According to ML-DFT-r2SCAN, BaPtCuGa (R3m) has a LSPR quality factor −ε′/ε″ (λ = 633 nm) of 0.6. According to ML-DFT-r2SCAN, SrPt2As2 (P4/nmm) has a LSPR quality factor −ε′/ε″ (λ = 633 nm) of 0.4. According to ML-DFT-r2SCAN, Fe$_5$Au$_4$In (C2/m) has a LSPR quality factor −ε′/ε″ (λ = 633 nm) of 0.5. At the ML-DFT-r2SCAN level, Ba$_2$Au$_3$In$_6$ (P$\bar{6}$2m) shows a LSPR quality factor −ε′/ε″ (λ = 633 nm) of 0.3. According to ML-DFT-r2SCAN, Ti$_2$Cr$_2$CoB (Cmmm) has a LSPR quality factor −ε′/ε″ (λ = 633 nm) of 0.0. At the ML-DFT-r2SCAN level, Ir$_7$Cr$_6$ (R$\bar{3}$m) shows a LSPR quality factor −ε′/ε″ (λ = 633 nm) of 0.1. According to ML-DFT-r2SCAN, Au$_3$Sn$_2$Bi (P2$_1$/m) has a LSPR quality factor −ε′/ε″ (λ = 633 nm) of 1.1. At the ML-DFT-r2SCAN level, Er$_{16}$Mg$_9$Cd$_3$Cu$_8$ (C2/m) shows a LSPR quality factor −ε′/ε″ (λ = 633 nm) of 0.3. According to ML-DFT-r2SCAN, La$_4$CuSi$_5$TcW$_6$ (P1) has a LSPR quality factor −ε′/ε″ (λ = 633 nm) of 0.0. At the ML-DFT-r2SCAN level, Ca5ZrPt6 (Cmmm) shows a LSPR quality factor −ε′/ε″ (λ = 633 nm) of 0.9. According to ML-DFT-r2SCAN, Ag$_7$Sn (P321) has a LSPR quality factor −ε′/ε″ (λ = 633 nm) of 1.8. According to ML-DFT-r2SCAN, Y$_2$PdRh$_3$Si$_4$ (P$\bar{4}$m2) has a LSPR quality factor −ε′/ε″ (λ = 633 nm) of 0.5. At the ML-DFT-r2SCAN level, CrUN2 (Pnma) shows a LSPR quality factor −ε′/ε″ (λ = 633 nm) of 0.0. At the ML-DFT-r2SCAN level, La$_2$Mn$_4$PtP$_3$ (P$\bar{4}$m2) shows a LSPR quality factor −ε′/ε″ (λ = 633 nm) of 0.0. At the ML-DFT-r2SCAN level, LaSc$_4$Au$_5$ (P$\bar{4}$m2) shows a LSPR quality factor −ε′/ε″ (λ = 633 nm) of 0.4. According to ML-DFT-r2SCAN, Ca$_2$IrPt$_3$Si$_4$ (P$\bar{4}$m2) has a LSPR quality factor −ε′/ε″ (λ = 633 nm) of 0.3. At the ML-DFT-r2SCAN level, Y2MgN (P63/mmc) shows a LSPR quality factor −ε′/ε″ (λ = 633 nm) of 0.4. According to ML-DFT-r2SCAN, Sr$_2$PdMgAl$_2$ (Ibam) has a LSPR quality factor −ε′/ε″ (λ = 633 nm) of 0.6. According to ML-DFT-r2SCAN, Mg$_5$NiZn$_4$ (P4/mmm) has a LSPR quality factor −ε′/ε″ (λ = 633 nm) of 1.6. According to ML-DFT-r2SCAN, AgIn6Zn2 (C2/m) has a LSPR quality factor −ε′/ε″ (λ = 633 nm) of 1.9. At the ML-DFT-r2SCAN level, MnIrP (F$\bar{4}$3m) shows a LSPR quality factor −ε′/ε″ (λ = 633 nm) of 0.0. According to ML-DFT-r2SCAN, Sr$_6$Ca$_8$Ga$_3$ (Pm$\bar{3}$m) has a LSPR quality factor −ε′/ε″ (λ = 633 nm) of 1.1. At the ML-DFT-r2SCAN level, Sr$_2$NiSi (P4/mmm) shows a LSPR quality factor −ε′/ε″ (λ = 633 nm) of 0.3. At the ML-DFT-r2SCAN level, Sc$_6$Al$_{27}$Co$_4$Si$_9$ (R3m) shows a LSPR quality factor −ε′/ε″ (λ = 633 nm) of 0.0. According to ML-DFT-r2SCAN, GaNi5Al7 (Imm2) has a LSPR quality factor −ε′/ε″ (λ = 633 nm) of 0.2. At the ML-DFT-r2SCAN level, Ba10Si3Sb2Pt30 (Pc) shows a LSPR quality factor −ε′/ε″ (λ = 633 nm) of 0.1. At the ML-DFT-r2SCAN level, Y$_3$Mg$_3$GaAu$_2$ (P$\bar{6}$2m) shows a LSPR quality factor −ε′/ε″ (λ = 633 nm) of 0.3. According to ML-DFT-r2SCAN, SrLa$_3$NiBiPt (F$\bar{4}$3m) has a LSPR quality factor −ε′/ε″ (λ = 633 nm) of 0.0. At the ML-DFT-r2SCAN level, Ca$_2$Ag$_3$PtSb$_4$ (P$\bar{4}$m2) shows a LSPR quality factor −ε′/ε″ (λ = 633 nm) of 0.1. At the ML-r2SCAN+rVV10 level, AcZrC$_2$ (P4/nmm) shows a LSPR quality factor −ε′/ε″ (λ = 633 nm) of 0.0. At the ML-DFT-r2SCAN level, La$_2$Ag (P4/mmm) shows a LSPR quality factor −ε′/ε″ (λ = 633 nm) of 0.5. According to ML-DFT-r2SCAN, Nb$_3$Cu$_4$Zn$_2$ (C2/m) has a LSPR quality factor −ε′/ε″ (λ = 633 nm) of 0.1.